ML-DFT (r2SCAN) predicts that V$_{2}$W$_{3}$O$_{14}$ [R$\bar{3}$m, #166] has a Young's modulus E of 87 GPa. ML-DFT (r2SCAN) predicts that Ti$_{21}$W$_{28}$C$_{34}$ [R3, #146] has a Young's modulus E of 437 GPa. ML-DFT (r2SCAN) gives Sr$_{6}$Ag$_{5}$ [Immm, #71] a Young's modulus E of 31.7 GPa. ML-r2SCAN+U predicts that Dy$_{2}$Mo$_{2}$O$_{7}$ [I4$_{1}$/a, #88] has a Young's modulus E of 246 GPa. ML-r2SCAN+rVV10 predicts that Rb$_{4}$CeAc$_{3}$S$_{8}$ [R$\bar{3}$m, #166] has a Young's modulus E of 55 GPa. ML-DFT (r2SCAN) predicts that Ba$_{5}$V$_{2}$O$_{9}$(O$_{2}$) [C2/c, #15] has a Young's modulus E of 81 GPa. ML-DFT (r2SCAN) predicts that ScCoNi$_{2}$C [P4/mmm, #123] has a Young's modulus E of 206 GPa. ML-DFT (r2SCAN) gives SrMgBeN$_{2}$ [Pm, #6] a Young's modulus E of 139 GPa. ML-DFT (r2SCAN) gives SrCo$_{2}$Ge [Pnnm, #58] a Young's modulus E of 83 GPa. ML-DFT (r2SCAN) predicts that RhPtMn$_{6}$ [Pmm2, #25] has a Young's modulus E of 160 GPa. ML-DFT (r2SCAN) gives Zr$_{3}$Ni$_{2}$ [C2/m, #12] a Young's modulus E of 92 GPa. ML-DFT (r2SCAN) gives Mg$_{4}$Fe$_{3}$Si$_{10}$N$_{19}$ [Immm, #71] a Young's modulus E of 340 GPa.